compound	space group	case	theory	remark	result
ordered Ba₁.₅Sr₀.₅Si	Ibam, #72	boron-on-silicon substitution, in the growth that favours it most	ML-r²SCAN with HSE06 band edges	further charges may be stable	defect formation enthalpy with the Fermi energy at midgap 2.40 eV
Al₂InF₉	P-3c1, #165	indium diffusion via vacancies, ion charge: 1, path: the easiest	ML-r²SCAN on a learned potential's paths	-	diffusion energy barrier 2.15 eV
Cs4HfO4	P21/c	-	ML-HSE06	-	predicted VBM–CBM gap 4.25 eV
Cu(001) on ZrO2(111) (baddeleyite structure)	-	-	ML-r²SCAN+rVV10 with HSE06 band edges	-	n-SBH 1.26 eV